These calculated values have been blurred a little, so none is exact

approximate HSE06 predicts that Be on Ga's site in β-Ga2O3 in C2/m has a 0/-1 thermodynamic level (from VBM) of 0.94 eV.
approximate HSE06 predicts that the nearest-neighbour pair of Cl occupying one O site and one O atom in an interstitial position in α-Al2O3 in R-3c has a transition level above valence band (+1/-1) of 4.37 eV.